Properties predicted by machine learning for known or invented materials.

Compound, Symmetry, Theory, RMS Fermi velocity [×10⁵ m/s]
V3N2, "P31m, trigonal", ML-DFT (r2SCAN), 2.24
CuPdSb, "F-43m, cubic", ML-DFT (r2SCAN), 10.2
Zr3Mn9Co6GeIr4, "P21, monoclinic", ML-DFT (r2SCAN), 1.62
MnAsSe4, "P2/m, monoclinic", ML-r2SCAN+rVV10, 3.85
ScOs2, P63/mmc, ML-DFT (r2SCAN), 3.33
Au6Pt5Ga, Cmmm, ML-DFT (r2SCAN), 6.96
Y3PtGa3Sn2, P-62m, ML-DFT (r2SCAN), 4.93
ScAg5Ga7, Imm2, ML-DFT (r2SCAN), 6.95
Mg3Al2Pt3, "I4/mmm, tetragonal", ML-DFT (r2SCAN), 8.3
La2GeTe, "Pmmn, orthorhombic", ML-r2SCAN+rVV10, 3.14
HfPd5Al, "P4/mmm, tetragonal", ML-DFT (r2SCAN), 7.79
LaPdSn2, I-42m, ML-DFT (r2SCAN), 5.13
MgHfIrIn, P4mm, ML-DFT (r2SCAN), 4.72
Ta2ZnFe3Co4Ru2, "P1, triclinic", ML-DFT (r2SCAN), 2.67
Ta2Ag3Te3S9, I422, ML-r2SCAN+rVV10, 3.30
Co4NiHf3, Immm, ML-DFT (r2SCAN), 2.87
Hf2Nb2Al7Rh, "I4mm, tetragonal", ML-DFT (r2SCAN), 3.67
SrZrAs, P4/nmm, ML-DFT (r2SCAN), 4.73
La2Pd2S, P-3m1, ML-DFT (r2SCAN), 3.43
CuRhTe4, "C2/m, monoclinic", ML-DFT (r2SCAN), 6.00
FeIr2Te2, "Ibam, orthorhombic", ML-DFT (r2SCAN), 2.47
SnPo, "R-3m, rhombohedral", ML-r2SCAN+rVV10, 5.07
SrNiPt2Ti4, "R-3m, rhombohedral", ML-DFT (r2SCAN), 2.48
Al5V4Ir4Pt12Rh15, "Ibam, orthorhombic", ML-DFT (r2SCAN), 3.03